Machine-learning estimates, not calculations

ML-r2SCAN+rVV10 run on Nb(110)/olivine-structured BeAl2O4(100) interface (remark: this method failed a lab check: a work of adhesion's change between two substrates) finished: ideal work of separation (W_sep) = 2.01 J/m²
ML-r2SCAN+rVV10 run on rhombohedral Bi(01-15) on top of orthorhombic MoP2(010) finished: separation work = 0.85 J/m²
ML-r2SCAN+rVV10 run on Fm-3m ScB12(111) on Fm-3m MgSe(100) (remark: this method failed a lab check: work of separation) finished: separation work = 0.9 J/m²
ML-r2SCAN+rVV10 run on tetragonal CuAl2(101) on top of cubic Ge(100) (remark: this method failed a lab check: work of separation) finished: separation work = 1.73 J/m²
ML-r2SCAN+rVV10 run on orthorhombic RuP2(101) on top of cubic CaS(100) finished: separation work = 0.77 J/m²
ML-r2SCAN+rVV10 run on trigonal BaZnO2(10-12) on top of cubic CdSe(100) finished: separation work = 1.62 J/m²
ML-r2SCAN+rVV10 run on rhombohedral Zr3O(10-11) on top of hexagonal CuScO2(11-20) (remark: this method failed a lab check: work of separation) finished: separation work = 2.76 J/m²
ML-r2SCAN+rVV10 run on 3C-Ag(100) on top of hexagonal Hf3Al3C5(0001) finished: separation work = 2.66 J/m²
ML-r2SCAN+rVV10 run on monoclinic NbAs2(20-1) on top of hexagonal PtSn(10-10) finished: separation work = 1.56 J/m²
ML-r2SCAN+rVV10 run on orthorhombic CaCl2(010) on top of orthorhombic Sn2S3(001) finished: separation work = 0.2 J/m²
ML-r2SCAN+rVV10 run on CuPd(110)/zircon-structured ScPO4(100) interface (remark: this method failed a lab check: a work of adhesion's change between two substrates) finished: ideal work of separation (W_sep) = 0.77 J/m²
ML-r2SCAN+rVV10 run on cubic GeTe(100) on top of NaCl-type KI(110) finished: separation work = 0.24 J/m²
ML-r2SCAN+rVV10 run on Pm-3m PaIr3(110) on R-3m Ba3As2O8(01-12) (remark: this method failed a lab check: work of separation) finished: separation work = 1.79 J/m²
ML-r2SCAN+rVV10 run on CaCu5-type YCo5(11-21) on top of A15 Cr3Si(100) finished: separation work = 4.45 J/m²
ML-r2SCAN+rVV10 run on cubic Mo3Ga(110) on top of cubic TaC(100) finished: separation work = 3.49 J/m²
ML-r2SCAN+rVV10 run on cubic Mo3Ga(100) on top of cubic CaO(100) (remark: this method failed a lab check: work of separation) finished: separation work = 1.67 J/m²
ML-r2SCAN+rVV10 run on K(110) on Pd2Si(0001) (Fe2P structure) (remark: this method has passed no lab check, and failed one on pairs that react) finished: ideal work of separation (W_sep) = 1.26 J/m²
ML-r2SCAN+rVV10 run on orthorhombic Zr3AlN(021) on top of trigonal SrGeTeO6(11-20) (remark: this method failed a lab check: work of separation) finished: separation work = 4.3 J/m²
ML-r2SCAN+rVV10 run on Zn(0001)/rock salt-structured NbC(001) interface (remark: this method has passed no lab check, and failed one on pairs that react) finished: ideal work of separation (W_sep) = 1.5 J/m²
ML-r2SCAN+rVV10 run on TiSi2(021) [Cmcm] on top of B2 TmTl(110) finished: separation work = 2.26 J/m²
ML-r2SCAN+rVV10 run on cubic Ir3Ge7(100) on top of orthorhombic RuSb2(010) (remark: this method failed a lab check: work of separation) finished: separation work = 2.3 J/m²
ML-r2SCAN+rVV10 run on trigonal Pd3P2S8(0001) on top of cubic BaTe(100) finished: separation work = 0.15 J/m²
ML-r2SCAN+rVV10 run on monoclinic BiVO4(010) on top of cubic antiperovskite Sr3BiN(100) finished: separation work = 1.59 J/m²
ML-r2SCAN+rVV10 run on tetragonal MnGa(001) on top of cubic CsHgF3(100) (remark: this method failed a lab check: work of separation) finished: separation work = 3.32 J/m²
ML-r2SCAN+rVV10 run on tetragonal YSi2(001) on top of tetragonal MoSi2(110) finished: separation work = 2.48 J/m²
ML-r2SCAN+rVV10 run on P63/mmc AuSn(10-10) on Fm-3m Ag(111) finished: separation work = 1.52 J/m²
ML-r2SCAN+rVV10 run on CoAl(110)/antifluorite-structured Na2O(110) interface (remark: this method failed a lab check: a work of adhesion's change between two substrates) finished: ideal work of separation (W_sep) = 1.27 J/m²
ML-r2SCAN+rVV10 run on tetragonal TiAl3(001) on top of orthorhombic Ti6Ge5(010) finished: separation work = 3.38 J/m²
ML-r2SCAN+rVV10 run on tetragonal WB(001) on top of hexagonal Pd2Ge(10-10) finished: separation work = 3.21 J/m²
ML-r2SCAN+rVV10 run on Ca(111)/anti-rutile-structured Ti2N(111) interface (remark: this method has passed no lab check, and failed one on pairs that react) finished: ideal work of separation (W_sep) = 1.66 J/m²
ML-r2SCAN+rVV10 run on P63/mmc CuS(0001) on P-3m1 La2O3(0001) (remark: this method failed a lab check: work of separation) finished: separation work = 0.95 J/m²
ML-r2SCAN+rVV10 run on hexagonal NiSb(0001) on top of tetragonal BaCu2O2(100) (remark: this method failed a lab check: work of separation) finished: separation work = 1.73 J/m²